Surrogate-model predictions

When a chlorine interstitial defect next to aluminum-site zirconium in wurtzite AlN (space group P6_3mc, #186) is calculated with ML-estimated hybrid DFT (HSE06) (remark: shallow levels aren't counted), the (0/1-) charge transition level above the VBM is 4.92 eV.

When arsenic-site silicon next to gallium-site aluminum in zinc-blende GaAs (space group F-43m, #216) is calculated with ML-hybrid DFT (HSE06) (remark: shallow levels aren't counted), the (0/1-) charge transition level above the VBM is 0.01 eV.

We ran ML-estimated hybrid DFT (HSE06) on a copper interstitial defect next to hafnium-site boron in monoclinic HfO2 and found that its binding energy (B_Hf¹⁻ + Cu_i¹⁺ -> (B_Hf-Cu_i)⁰, > 0 is attractive) is 1.7 eV.

When silicon-site molybdenum next to silicon-site indium in HfSiO4 (space group I4_1/amd, #141) is calculated with ML-predicted hybrid DFT (HSE06), the binding energy (In_Si¹⁻ + Mo_Si²⁻ -> (In_Si-Mo_Si)³⁻, > 0 is attractive) is -0.4 eV.

When As on Al's site next to N on O's site in theta-Al2O3 (space group C2/m) is calculated with ML-estimated hybrid DFT (HSE06), the binding energy (As_Al²⁺ + N_O¹⁻ -> (As_Al-N_O)¹⁺, > 0 is attractive) is 2.74 eV.

We ran surrogate hybrid DFT (HSE06) on C on Ge's site next to interstitial Mn in diamond-cubic Ge (space group Fd-3m) and found that its binding energy (C_Ge⁰ + Mn_i¹⁺ -> (C_Ge-Mn_i)¹⁺, > 0 is attractive) is 0.29 eV.

When a beryllium interstitial defect next to zirconium-site magnesium in baddeleyite (ZrO2) is calculated with ML-estimated hybrid DFT (HSE06) (remark: shallow levels aren't counted), the (0/2-) charge transition level above the VBM is 4.85 eV.

When zinc-site indium next to zinc-site germanium in zinc-blende ZnTe is calculated with surrogate hybrid DFT (HSE06), the binding energy (Ge_Zn²⁺ + In_Zn¹⁺ -> (Ge_Zn-In_Zn)³⁺, > 0 is attractive) is -0.51 eV.